Properties predicted by machine learning for known or invented materials

Crystal; Symmetry; Method; Result
tetragonal SrRuCuSi2; I-4m2; ML-r²SCAN; stiffness coefficient c11 178 GPa
Zr4YTe5; I4/mmm; ML-r²SCAN+rVV10; mass per unit volume 7.07 g/cm3
monoclinic La3As4; Cm; ML-r²SCAN+rVV10; interband part of Im ε(ω) at a photon energy of 2 eV 10.9
monoclinic BaIrBi; C2/m; ML-r²SCAN+rVV10; optical reflectivity R at 450 nm 38.9 %